Formula	Space group	Method	Mean electron effective mass [m_e]
Rb3Sn2Bi3PbCl6F12	No. 160	ML-r2SCAN+U+rVV10	0.88
C38H38O4	No. 2	ML-r2SCAN+rVV10	6.8
AgIn2AsS2	No. 161	ML-r2SCAN+rVV10	0.082
CdTl2Br2Cl2	C2/m	ML-r2SCAN+rVV10	0.61
NH4HF2	No. 53	ML-r2SCAN+rVV10	0.60
C7H12ClNiN5O6	No. 2	ML-r2SCAN+rVV10	11.7
AuIrTe2 (gold iridium telluride)	No. 166	ML-r2SCAN+rVV10	0.30
CsRbK2OCl2	No. 107	ML-r2SCAN+rVV10	0.45
K2PdI3Br	Amm2	ML-r2SCAN+rVV10	0.58
CaSc2TiO6 (calcium scandium titanium oxide)	No. 1	ML-r2SCAN+U	9.4
Ba3Si2B6O16	No. 2	ML-HSE06 with spin-orbit coupling where it matters, over all directions	0.58
LaHAt2	No. 194	ML-r2SCAN+rVV10	1.34
CsCrAs2S7	C2	ML-r²SCAN	2.60
Cd8Hg4Te2Se9S	C2	ML-r2SCAN+rVV10	0.075
LiCeYS4 (lithium cerium yttrium sulfide)	No. 74	ML-r2SCAN+rVV10	25.3
LuZnTaO5 (lutetium zinc tantalum oxide)	No. 14	ML-r²SCAN	1.13